Machine-learning estimates, not calculations

ML-predicted r2SCAN+rVV10 predicts that LiZnP(110) covered by Al(100) (remark: this method failed a lab check: work of separation) has a W_sep of 0.98 J/m2.
ML-predicted r2SCAN+rVV10 predicts that Fd-3m ZrMo2(100) on P4/nmm SrHBr(001) (remark: this method failed a lab check: work of separation) has a W_sep of 0.67 J/m2.
ML-predicted r2SCAN+rVV10 gives Pb(001) on V-ended SrVO3(001) (cubic perovskite structure) (remark: this method has passed no lab check, and failed one on pairs that react) a W_sep of 0.59 J/m2.
ML-predicted r2SCAN+rVV10 gives Mo2GaC(10-10) covered by ZrPtGe(001) a W_sep of 2.22 J/m2.
ML-predicted r2SCAN+rVV10 gives I4/mmm TiGa3(112) on C2/m NbSb2(20-1) a W_sep of 1.69 J/m2.
ML-predicted r2SCAN+rVV10 predicts that Co2MnSn(100) covered by Au(111) has a W_sep of 3.11 J/m2.
ML-predicted r2SCAN+rVV10 predicts that Y5Ge3(10-10) covered by Hf(0001) has a W_sep of 3.03 J/m2.
ML-predicted r2SCAN+rVV10 gives Zn2SnO4(011) [spinel (111)] covered by Nb2AlC(0001) (remark: this method failed a lab check: work of separation) a W_sep of 4.39 J/m2.